Surrogate-model predictions

| compound | method | remark | work of separation [J/m^2] |
|---|---|---|---|
| tetragonal Zr<sub>3</sub>Te(100)/tetragonal Cu<sub>2</sub>HgGeS<sub>4</sub>(001) stack | surrogate r²SCAN+rVV10 | this method failed a lab check: work of separation | 2.67 |
| perovskite calcium stannate (001)/cubic indium antimonide (110) stack | surrogate r²SCAN+rVV10 | - | 0.76 |
| cubic LaCd(110)/tetragonal MnIr(110) stack | surrogate r²SCAN+rVV10 | - | 3.14 |
| I4/mmm Ca4Bi2O(001) on I4/mcm Ba3SiO5(001) | surrogate r²SCAN+rVV10 | - | 0.72 |
| rhombohedral indium fluoride (01-12)/orthorhombic dicalcium germanide (001) stack | surrogate r²SCAN+rVV10 | - | 2.21 |
| CaCu5-type ThIr<sub>5</sub>(11-21)/trigonal Ti<sub>3</sub>O(0001) stack | surrogate r²SCAN+rVV10 | - | 5.7 |
| orthorhombic disilicon dinitride oxide (010)/trigonal Ho<sub>2</sub>O<sub>2</sub>Se(0001) stack | surrogate r²SCAN+rVV10 | - | 2.2 |
| P4/mmm MnPd(110) on P6/mmm LaZn5(10-10) | surrogate r²SCAN+rVV10 | - | 2.9 |